Surrogate-model predictions for real and hypothetical materials

Formula & Symmetry & System & Theory & E_surf [J/m2] \\
\hline
(3 1 1) HoPd2Mg surface & Fm-3m & - & ML-r2SCAN meta-GGA & 1.28 \\
(1 0 1) GaPO4 surface & P4/nmm & - & ML-r2SCAN meta-GGA & 0.61 \\
(10-11) Mg4TeS3 surface & R3m & - & ML-r2SCAN+rVV10 & 0.69 \\
(0 0 1) laurionite-type Sr(OH)I surface & - & - & ML-r2SCAN+rVV10 & 0.30 \\
Ba2Ru12Sn7 & P-6 & (21-31) surface & ML-DFT (PBEsol) & 1.33 \\
(1 0 0) FrGeOF surface & Pna21 & - & ML-r2SCAN meta-GGA & 0.15 \\
YCu2In2 & I4/mmm & (105) surface & ML-r2SCAN meta-GGA & 1.08 \\
(0 0 1) In2Hg3Ga2S2Cl6 surface & P-1 & - & ML-r2SCAN meta-GGA & 0.07 \\